Output of a DFT surrogate (not first-principles results)

Task: estimate the ML model of a dielectric-dependent hybrid+SOC result for the interface of PbSnO$_3$ with SrZr$_{0.25}$Sn$_{0.75}$O$_3$, strained to Ca$_{0.5}$Pb$_{0.5}$ZrO$_3$ (001) (remark: this method failed a lab check).
Answer: conduction band offset E$_c$(SrZr$_{0.25}$Sn$_{0.75}$O$_3$) − E$_c$(PbSnO$_3$) 1.22 eV

Task: estimate the ML model of a dielectric-dependent hybrid+SOC result for the interface of β-Al$_{1.5}$Ga$_{0.5}$O$_3$ with β-Al$_2$O$_3$, strained to β-Al$_{0.75}$In$_{0.5}$Ga$_{0.75}$O$_3$ (001) (remark: this method failed a lab check).
Answer: conduction band offset E$_c$(β-Al$_2$O$_3$) − E$_c$(β-Al$_{1.5}$Ga$_{0.5}$O$_3$) 0.52 eV

Task: estimate the ML model of a dielectric-dependent hybrid+SOC result for the interface of β-Al$_{0.75}$In$_{0.5}$Ga$_{0.75}$O$_3$ with β-Al$_{0.75}$Ga$_{1.25}$O$_3$, strained to β-Al$_{0.75}$In$_{0.5}$Ga$_{0.75}$O$_3$ (010) (remark: this method failed a lab check).
Answer: conduction band offset E$_c$(β-Al$_{0.75}$Ga$_{1.25}$O$_3$) − E$_c$(β-Al$_{0.75}$In$_{0.5}$Ga$_{0.75}$O$_3$) 0.67 eV

Task: estimate the ML model of a dielectric-dependent hybrid+SOC result for β-In0.25Ga1.75O3/β-Al0.25In0.25Ga1.5O3 on β-Al0.75In0.25GaO3(001) (remark: this method failed a lab check).
Answer: conduction band offset E$_c$(β-Al$_{0.25}$In$_{0.25}$Ga$_{1.5}$O$_3$) − E$_c$(β-In$_{0.25}$Ga$_{1.75}$O$_3$) 0.17 eV

Task: estimate the ML model of a dielectric-dependent hybrid+SOC result for β-AlIn0.5Ga0.5O3/β-Al1.25In0.25Ga0.5O3 on β-Al0.75In0.25GaO3(001) (remark: this method failed a lab check).
Answer: conduction band offset E$_c$(β-Al$_{1.25}$In$_{0.25}$Ga$_{0.5}$O$_3$) − E$_c$(β-AlIn$_{0.5}$Ga$_{0.5}$O$_3$) 0.53 eV

Task: estimate the ML model of a dielectric-dependent hybrid+SOC result for the interface of LaInO$_3$ with BiYO$_3$, strained to SrZrO$_3$ (001) (remark: this method failed a lab check).
Answer: conduction band offset E$_c$(BiYO$_3$) − E$_c$(LaInO$_3$) -0.30 eV

Q: What does an ML model of a dielectric-dependent hybrid+SOC give for KTaO3/AgTaO3 on PbZrO3(001) (remark: this method failed a lab check)?
A: The conduction band offset E$_c$(AgTaO$_3$) − E$_c$(KTaO$_3$) is 0.09 eV.

Task: estimate the ML model of a dielectric-dependent hybrid+SOC result for La0.5Y0.5InO3/PbHf0.5Ti0.5O3 on PrScO3(001) (remark: this method failed a lab check).
Answer: conduction band offset E$_c$(PbHf$_{0.5}$Ti$_{0.5}$O$_3$) − E$_c$(La$_{0.5}$Y$_{0.5}$InO$_3$) -0.90 eV

Task: estimate the ML model of a dielectric-dependent hybrid+SOC result for the interface of Sr$_{0.5}$Pb$_{0.5}$ZrO$_3$ with KTa$_{0.5}$Nb$_{0.5}$O$_3$, strained to LaScO$_3$ (001) (remark: this method failed a lab check).
Answer: conduction band offset E$_c$(KTa$_{0.5}$Nb$_{0.5}$O$_3$) − E$_c$(Sr$_{0.5}$Pb$_{0.5}$ZrO$_3$) -1.85 eV

Task: estimate the ML model of a dielectric-dependent hybrid+SOC result for the interface of β-In$_{0.25}$Ga$_{1.75}$O$_3$ with β-Al$_{0.75}$Ga$_{1.25}$O$_3$, strained to β-Al$_{0.75}$Ga$_{1.25}$O$_3$ (−201) (remark: this method failed a lab check).
Answer: conduction band offset E$_c$(β-Al$_{0.75}$Ga$_{1.25}$O$_3$) − E$_c$(β-In$_{0.25}$Ga$_{1.75}$O$_3$) 0.70 eV

Q: What does an ML model of a dielectric-dependent hybrid+SOC give for NaSbO3/KTaO3 on PrScO3(001) (remark: this method failed a lab check)?
A: The conduction band offset E$_c$(KTaO$_3$) − E$_c$(NaSbO$_3$) is 1.33 eV.

Q: What does an ML model of a dielectric-dependent hybrid+SOC give for Sr0.5Pb0.5Hf0.25Sn0.75O3/Ba0.5Ca0.5TiO3 on BaHf0.75Sn0.25O3(001) (remark: this method failed a lab check)?
A: The conduction band offset E$_c$(Ba$_{0.5}$Ca$_{0.5}$TiO$_3$) − E$_c$(Sr$_{0.5}$Pb$_{0.5}$Hf$_{0.25}$Sn$_{0.75}$O$_3$) is -1.27 eV.

Task: estimate the ML model of a dielectric-dependent hybrid+SOC result for β-Al1.5In0.5O3/β-AlIn0.25Ga0.75O3 on β-Al0.75Ga1.25O3(−201) (remark: this method failed a lab check).
Answer: conduction band offset E$_c$(β-AlIn$_{0.25}$Ga$_{0.75}$O$_3$) − E$_c$(β-Al$_{1.5}$In$_{0.5}$O$_3$) -0.34 eV

Task: estimate the ML model of a dielectric-dependent hybrid+SOC result for SrHfO3/SrSnO3 on AgSbO3(001) (remark: this method failed a lab check).
Answer: conduction band offset E$_c$(SrSnO$_3$) − E$_c$(SrHfO$_3$) -1.96 eV

Q: What does an ML model of a dielectric-dependent hybrid+SOC give for the interface of SrHfO$_3$ with Ba$_{0.5}$Sr$_{0.5}$TiO$_3$, strained to BiAlO$_3$ (001) (remark: this method failed a lab check)?
A: The conduction band offset E$_c$(Ba$_{0.5}$Sr$_{0.5}$TiO$_3$) − E$_c$(SrHfO$_3$) is -2.21 eV.

Q: What does an ML model of a dielectric-dependent hybrid+SOC give for the interface of β-Al$_{0.5}$In$_{0.25}$Ga$_{1.25}$O$_3$ with β-Al$_{0.5}$Ga$_{1.5}$O$_3$, strained to β-Al$_{1.25}$In$_{0.25}$Ga$_{0.5}$O$_3$ (−201) (remark: this method failed a lab check)?
A: The conduction band offset E$_c$(β-Al$_{0.5}$Ga$_{1.5}$O$_3$) − E$_c$(β-Al$_{0.5}$In$_{0.25}$Ga$_{1.25}$O$_3$) is 0.09 eV.

Task: estimate the ML model of a dielectric-dependent hybrid+SOC result for the interface of BaTiO$_3$ with CaSn$_{0.75}$Ge$_{0.25}$O$_3$, strained to SrTiO$_3$ (001) (remark: this method failed a lab check).
Answer: conduction band offset E$_c$(CaSn$_{0.75}$Ge$_{0.25}$O$_3$) − E$_c$(BaTiO$_3$) 0.72 eV

Q: What does an ML model of a dielectric-dependent hybrid+SOC give for β-In0.5Ga1.5O3/β-In0.25Ga1.75O3 on β-Al1.25Ga0.75O3(010) (remark: this method failed a lab check)?
A: The conduction band offset E$_c$(β-In$_{0.25}$Ga$_{1.75}$O$_3$) − E$_c$(β-In$_{0.5}$Ga$_{1.5}$O$_3$) is 0.31 eV.

Q: What does an ML model of a dielectric-dependent hybrid+SOC give for the interface of β-Al$_{0.25}$In$_{0.25}$Ga$_{1.5}$O$_3$ with β-Al$_{1.25}$In$_{0.5}$Ga$_{0.25}$O$_3$, strained to β-Al$_{0.75}$In$_{0.5}$Ga$_{0.75}$O$_3$ (010) (remark: this method failed a lab check)?
A: The conduction band offset E$_c$(β-Al$_{1.25}$In$_{0.5}$Ga$_{0.25}$O$_3$) − E$_c$(β-Al$_{0.25}$In$_{0.25}$Ga$_{1.5}$O$_3$) is 0.43 eV.

Q: What does an ML model of a dielectric-dependent hybrid+SOC give for the interface of BaSnO$_3$ with SrTiO$_3$, strained to SrHf$_{0.75}$Ti$_{0.25}$O$_3$ (001) (remark: this method failed a lab check)?
A: The conduction band offset E$_c$(SrTiO$_3$) − E$_c$(BaSnO$_3$) is 0.73 eV.

Q: What does an ML model of a dielectric-dependent hybrid+SOC give for the interface of β-Sc$_{0.25}$Ga$_{1.75}$O$_3$ with β-Al$_{1.5}$In$_{0.5}$O$_3$, strained to β-In$_{0.25}$Ga$_{1.75}$O$_3$ (001) (remark: this method failed a lab check)?
A: The conduction band offset E$_c$(β-Al$_{1.5}$In$_{0.5}$O$_3$) − E$_c$(β-Sc$_{0.25}$Ga$_{1.75}$O$_3$) is 0.61 eV.

Task: estimate the ML model of a dielectric-dependent hybrid+SOC result for the interface of SrHf$_{0.5}$Ge$_{0.5}$O$_3$ with La$_{0.5}$Y$_{0.5}$ScO$_3$, strained to KTaO$_3$ (001) (remark: this method failed a lab check).
Answer: conduction band offset E$_c$(La$_{0.5}$Y$_{0.5}$ScO$_3$) − E$_c$(SrHf$_{0.5}$Ge$_{0.5}$O$_3$) -0.09 eV

Q: What does an ML model of a dielectric-dependent hybrid+SOC give for the interface of BaHf$_{0.25}$Ti$_{0.75}$O$_3$ with KNbO$_3$, strained to SrZrO$_3$ (001) (remark: this method failed a lab check)?
A: The conduction band offset E$_c$(KNbO$_3$) − E$_c$(BaHf$_{0.25}$Ti$_{0.75}$O$_3$) is -0.46 eV.

Q: What does an ML model of a dielectric-dependent hybrid+SOC give for LaScO3/LaAlO3 on SrTiO3(001) (remark: this method failed a lab check)?
A: The conduction band offset E$_c$(LaAlO$_3$) − E$_c$(LaScO$_3$) is -0.84 eV.